Crystal  Space group  System  Functional  Remark  Result
gallium arsenide (110)/tantalum dioxide (100) interface  -  -  ML-r2SCAN+rVV10  this method failed a lab check  interfacial work of separation 0.69 J/m^2
V3Ni4Si4  Immm, No. 71  -  ML-PBEsol with spin–orbit coupling  -  resistivity ρ at 300 K 115 μΩ cm
magnesium selenide/InAlAs (In content 25%) interface (substrate: InP(001))  -  -  ML-HSE06 with spin–orbit coupling  this method failed a lab check  CBM of In0.25Al0.75As relative to MgSe -0.10 eV
Cu2CdSiTeSe3  Cm, No. 8  N substitutional on Se  ML-r2SCAN with HSE06 band edges  further charges may be stable  (0/-1) thermodynamic transition level above the valence band edge 0.12 eV
Ti4N5(101) surface  I4/m, No. 87  -  ML-RPBE  -  ΔE_ads(COOH) at the RPBE level -0.76 eV
platinum ditelluride monolayer/rhodium(100) interface  -  -  ML-r2SCAN+rVV10 with HSE06 band edges  this method failed a lab check  n-type Schottky barrier 1.02 eV
FeB4 on CdTe(001)  -  -  ML-DFT (r2SCAN)  -  interfacial energy 1.86 J/m^2
K2EuBe2F8  R-3m, No. 166  at a temperature of 300 K  ML-DFT (r2SCAN)  -  lattice thermal conductivity κ_pure of isotopically pure material 1.36 W/m·K
Ba4Zn5Si5Ni6  P3  (10-11) surface  ML-r2SCAN+rVV10  -  γ_surf 1.03 J/m^2
osmium(0001)/lanthanum indate (010) (orthorhombic perovskite structure) interface  -  -  ML-r2SCAN+rVV10 with HSE06 band edges  -  n-type Schottky barrier 1.82 eV
Pd8Fe2Zn  C2/m, No. 12  -  ML-DFT (r2SCAN)  -  Drude plasma energy ħΩ_p 4.11 eV
Be2CdHgS4  P312  -  ML-DFT (r2SCAN)  -  electron effective mass m* 0.28 m0
Cu6Zn3Sn3Se4S8  Cm, No. 8  H in an interstitial position  an ML model of the study of a defect (r2SCAN, against HSE06's band edges)  further charges may be stable  defect formation enthalpy at mid-gap EF under the growth conditions most favourable to the defect 1.42 eV
phosphorene monolayer/ruthenium(11-20) interface  -  -  ML-r2SCAN+rVV10 with HSE06 band edges  this method failed a lab check  n-type Schottky barrier 0.68 eV
Mg10Mn3O16  C2/m, No. 12  neutral Mg vacancy defect, magnesium-rich environment  ML-DFT (r2SCAN)  -  E_f 8.66 eV
Ti3Mn4Co5Ge4  R3m, No. 160  -  ML-DFT (r2SCAN)  -  compression modulus 175 GPa
MgZnSnSb2Te  P3m1, No. 156  -  ML-r2SCAN+rVV10  -  formation energy from the elements -0.32 eV atom⁻¹
silica/Sc3Mn interface  -  -  ML-DFT (r2SCAN)  a learned potential made the glass  unrelaxed W_sep 3.49 J/m^2
CdGaRhO4  Imma, No. 74  -  ML-DD-r2SCANH with spin-orbit coupling  -  estimated VBM–CBM gap 2.80 eV
SrZn3Se4(11-1) surface  Cm, No. 8  -  ML-r2SCAN+rVV10  -  γ_surf 0.46 J/m^2
β-AlIn0.5Ga0.5O3/β-Al0.5In0.25Ga1.25O3 interface (substrate: β-Al0.75In0.25GaO3(−201))  -  -  an ML model of a dielectric-dependent hybrid with spin–orbit coupling  this method failed a lab check  CBM of β-Al0.5In0.25Ga1.25O3 relative to β-AlIn0.5Ga0.5O3 -0.04 eV
C12H11BrO4  P-1  -  ML-DFT (r2SCAN)  -  r2SCAN-calculated ε_inf 2.99
Se8H24N4O20P4  P-1, No. 2  -  ML-hybrid DFT (HSE06)  -  estimated VBM–CBM gap 5.20 eV
alumina/crystalline Ir3Ag interface, with 4.5 interfacial O atoms per nm²  -  -  ML-DFT (r2SCAN)  a learned potential made the glass  unrelaxed W_sep 1.63 J/m^2